Surrogate-model predictions

When the La_Al-Na_Al complex in α-Al2O3 is calculated with ML-HSE06 (remark: shallow levels aren't counted), the location of ε(+1/0) above the valence band edge is 0.85 eV.

We ran ML-estimated HSE06 on nitrogen in place of one arsenic atom paired with an Y_Ga substitution in zinc-blende GaAs and found that its complex binding energy with E_F at the conduction band's bottom is 0.69 eV.

When the nearest-neighbour pair of K at an interstitial site and the Si-on-O substitution in rutile GeO2 (P42/mnm) is calculated with ML-HSE06 (remark: shallow levels aren't counted), the transition level above valence band (+7/+5) is 0.73 eV.

When a complex of Mg replacing an Y atom and Ni at an Y site in bixbyite Y2O3 is calculated with ML-predicted HSE06, the charge-conserving binding energy for Mg_Y(0) + Ni_Y(0) → Mg_Y–Ni_Y(0) is 0.8 eV.

We ran ML-estimated HSE06 on the first-neighbour pair formed by the H interstitial and the Be_Si substitutional defect in β-Si3N4 and found that its binding energy (positive if they attract) (Be_Si(-1) + H_i(+1) → Be_Si–H_i(0)) is 1.49 eV.

We ran ML-predicted HSE06 on a nearest-neighbor pair of interstitial fluorine and rhenium substituting for gallium in wurtzite GaN (remark: shallow levels aren't counted) and found that its +1/0 thermodynamic level below the CBM is 1.23 eV.

We ran ML-predicted HSE06 on a complex of a missing O atom and a Li interstitial in monoclinic HfO2 (remark: shallow levels aren't counted) and found that its location of ε(+1/0) above the valence band edge is 4.76 eV.

When the Be_i defect and substitutional C on the Si site side by side in quartz (SiO2) (P3221) is calculated with ML-predicted HSE06 (remark: shallow levels aren't counted), the 0/-2 level below the conduction band minimum is 0.47 eV.

We ran ML-estimated HSE06 on a complex of phosphorus replacing an aluminum atom and a lithium interstitial in zinc-blende AlAs (remark: shallow levels aren't counted) and found that its energy of the +3/+1 transition below the conduction band bottom is 1.51 eV.

When Se on O's site next to interstitial Mn in cubic Sc2O3 is calculated with ML-estimated HSE06, the pair binding energy at total charge 0 is 0.32 eV.

When a complex of Br at a site normally held by O and substitutional Fe on the Ga site at nearest-neighbour separation in β-Ga2O3 is calculated with ML-estimated HSE06, the binding energy (Fermi level at mid-gap) is 0.05 eV.

When lanthanum in place of one boron atom next to a missing boron atom in zinc-blende BN is calculated with ML-predicted HSE06 (remark: shallow levels aren't counted), the transition level for +1/0 relative to the VBM is 1.3 eV.

We ran ML-HSE06 on Ge on Cu's site next to interstitial Be in Cu2O (Pn-3m) and found that its complex binding energy for total charge +1 is 0.67 eV.

We ran ML-predicted HSE06 on the 1NN complex of one Li atom in place of a host Zr atom with Li on the Hf sublattice in Hf0.5Zr0.5O2 in hafnia's polar orthorhombic form, with Hf and Zr in alternate (001) planes (remark: shallow levels aren't counted) and found that its transition level above valence band (0/-1) is 1.14 eV.

We ran ML-HSE06 on the Cr_i-Fe_i pair in silicon and found that its binding energy (positive if they attract) (Fermi level at the conduction band's bottom) is 0.56 eV.

When mobile interstitial Re, q = +2 in Y3Al5O12 (Ia-3d) (garnet) is calculated with ML-estimated r2SCAN, the long-range migration barrier is 1.33 eV.

When Ti_i(0) in 3C-SiC is calculated with ML-predicted HSE06, the long-range migration barrier is 2.52 eV.

When a complex of Sb on the C site and Sn in place of one C atom in C (Fd-3m) is calculated with ML-predicted HSE06 (remark: shallow levels aren't counted), the energy of the +1/-1 transition above the valence band top is 5.13 eV.

When N on the P sublattice immediately neighbouring the Cu interstitial in zinc-blende GaP is calculated with surrogate HSE06, the binding energy (positive if they attract) (N_P(0) + Cu_i(-1) → N_P–Cu_i(-1)) is 0.59 eV.

We ran ML-r2SCAN on the Mo_Si-V_Si pair in C54 TiSi2 and found that its kinetic barrier to long-range diffusion is 1.75 eV.

We ran ML-predicted r2SCAN on vacancy-mediated copper diffusion in Ag (Fm-3m) (fcc, on Ag's site, paired with a vacancy of Ag) and found that its diffusion barrier is 0.65 eV.

We ran estimated HSE06 on the Sn-on-Zr substitution as a nearest neighbour of the Be_Zr substitutional defect in monoclinic ZrO2 (remark: shallow levels aren't counted) and found that its location of ε(+2/+1) above the valence band edge is 0.37 eV.

When vacancy-assisted Sn on Zn sites (with V_Zn) in charge state -2 in ZnTe (zinc-blende) is calculated with ML-predicted r2SCAN, the migration energy is 1.45 eV.

We ran ML-HSE06 on the F_O substitutional defect next to one B atom in place of a host La atom in rhombohedral LaAlO3 (remark: shallow levels aren't counted) and found that its E(+1/-1) − E_VBM is 4.37 eV.